# Neural-network predictions for possibly hypothetical materials (not calculations)

At the ML-r2SCAN level, PdIrB2 (space group Pmc21) shows an estimated energy band gap of 0.0 eV.
According to ML-r2SCAN, a dilute Si solute in platinum has a solution energy relative to the elemental solute of -1.4 eV.
According to ML-r2SCAN+U+rVV10, MoN$_2$F$_5$ (space group Immm) has an electron effective mass of 8 m₀.
At the ML-r2SCAN level, Mo$_6$RuZn (space group Pm$\bar{3}$) shows a B$_0$ of 261 GPa.
According to ML-r2SCAN, ScCrRh$_4$Ga$_2$ (space group P4/mmm) has a formation energy of -0.8 eV atom⁻¹.
At the ML-r2SCAN+rVV10 level, CuAu(101)/CrB-structured VB(111) (remark: this method failed a lab check) shows a work of separation W$_{sep}$ of 3.2 J m⁻².
At the ML-r2SCAN+rVV10 level, amorphous Mo58Ga28Ge14 oxide (remark: a learned potential made the glass) shows a Young modulus of 44 GPa.
According to ML-r2SCAN+rVV10, amorphous HfO$_2$-TiO$_2$-ZrO$_2$-Y$_2$O$_3$ (molar ratio 56:23.8:16.6:3.6) (remark: a learned potential made the glass) has a formation energy per atom of -3.6 eV atom⁻¹.
According to ML-r2SCAN+rVV10, amorphous Sb$_{72}$Pb$_{28}$ (remark: a learned potential made the glass) has a density ρ of 7.0 g/cm^3.
According to ML-r2SCAN with HSE06's shift, amorphous Sn46N43Mg11 oxide (remark: a learned potential made the glass; this method failed a lab check) has an estimated optical gap E$_{opt}$ from Tauc extrapolation of 3.5 eV.
According to ML-r2SCAN+rVV10, P-3m1 MgI2(01-11) on P42/mbc PdSe(001) (remark: this method failed a lab check) has a work of separation W$_{sep}$ of 0.6 J m⁻².
At the ML-r2SCAN with HSE06 band edges level, TiZn2 on InAs(001) (remark: this method failed a lab check) shows an electron Schottky barrier of -0.5 eV.